Estimates, from a fitted model

InB5S10H2 | ML-estimated hardness | 2.54 GPa

The ML-estimated band gap of Na0.94Li0.06InSnS4, for what it's worth, is 2.39 eV.

Li2CaSiS4 exhibits an ML-estimated bandgap of 4.38 eV.

The ML-estimated heat of formation of V0.29Mo0.71S3 is -0.57 eV atom⁻¹ (room temperature).